Surrogate-model predictions

formula  method  remark  result
Ti (0001) coating on Ni2B (112)  estimated r²SCAN+rVV10  this method has passed no lab check, and failed one on pairs that react  work of interfacial separation per unit area 5.2 J m⁻²
rhombohedral LiPb (10-11)/orthorhombic NiSi (011) interface  estimated r²SCAN+rVV10  -  interface separation energy 1.8 J m⁻²
tetragonal Nb5Si3 (110)/trigonal SiO2 (10-11) interface  estimated r²SCAN+rVV10  this method failed a lab check: work of separation  interface separation energy 3.2 J m⁻²
body-centered cubic Mo (110)/tetragonal CuInSe2 (110) interface  estimated r²SCAN+rVV10  this method failed a lab check: work of separation  interface separation energy 2.4 J m⁻²
tetragonal FePt (101)/cubic V3Ge (100) interface  estimated r²SCAN+rVV10  -  interface separation energy 4.2 J m⁻²
Fm-3m CdF2(111) on R-3m YOF(0001)  estimated r²SCAN+rVV10  -  interface separation energy 1.3 J m⁻²
face-centered cubic Th (110)/tetragonal Mo3B2 (201) interface  estimated r²SCAN+rVV10  -  interface separation energy 3.3 J m⁻²
Pm-3m YMg(100) on P4/nmm CuMnAs(001)  estimated r²SCAN+rVV10  -  interface separation energy 3 J m⁻²
hexagonal AlB2 (0001)/trigonal BaSb2O6 (10-11) interface  estimated r²SCAN+rVV10  this method failed a lab check: work of separation  interface separation energy 2.1 J m⁻²
rhombohedral Ni3S2 (10-11)/cubic TaN (100) interface  estimated r²SCAN+rVV10  -  interface separation energy 1.8 J m⁻²
Fm-3m Ni(100) on Fd-3m Bi2Ru2O7(110)  estimated r²SCAN+rVV10  -  interface separation energy 2.6 J m⁻²
Fddd Ag2SO4(001) on P312 SrGeTeO6(0001)  estimated r²SCAN+rVV10  -  interface separation energy 0.6 J m⁻²
Cu (001) coating on C54-structured TiSi2 (111)  estimated r²SCAN+rVV10  this method has passed no lab check, and failed one on pairs that react  work of interfacial separation per unit area 2.9 J m⁻²
orthorhombic Y3Ge5 (001)/hexagonal LaSeF (10-10) interface  estimated r²SCAN+rVV10  this method failed a lab check: work of separation  interface separation energy 1 J m⁻²
cubic YPo (100)/hexagonal Nb5N6 (10-10) interface  estimated r²SCAN+rVV10  -  interface separation energy 2.7 J m⁻²
hexagonal AuSn (0001)/trigonal Sc2C (01-11) interface  estimated r²SCAN+rVV10  -  interface separation energy 2.4 J m⁻²
hexagonal Nb4AlC3 (0001)/hexagonal SrPd5 (10-10) interface  estimated r²SCAN+rVV10  -  interface separation energy 4.6 J m⁻²
face-centered cubic Th (100)/hexagonal NiSb (0001) interface  estimated r²SCAN+rVV10  -  interface separation energy 3.8 J m⁻²
tetragonal Ta2B (001)/tetragonal SrHCl (001) interface  estimated r²SCAN+rVV10  this method failed a lab check: work of separation  interface separation energy 0.6 J m⁻²
CsCl-type YAg (111)/body-centered cubic W (110) interface  estimated r²SCAN+rVV10  -  interface separation energy 3.1 J m⁻²
La (001) coating on rutile-structured GeO2 (110)  estimated r²SCAN+rVV10  this method failed a lab check: a work of adhesion's change between two substrates  work of interfacial separation per unit area 2.6 J m⁻²
orthorhombic BaCu2S2 (100)/trigonal La2O3 (0001) interface  estimated r²SCAN+rVV10  -  interface separation energy 1.1 J m⁻²
tetragonal Ta3B2 (110)/tetragonal MgF2 (110) interface  estimated r²SCAN+rVV10  this method failed a lab check: work of separation  interface separation energy 0.9 J m⁻²
Na (110) coating on quartz-structured GeO2 (0001)  estimated r²SCAN+rVV10  this method failed a lab check: a work of adhesion's change between two substrates  work of interfacial separation per unit area 0.8 J m⁻²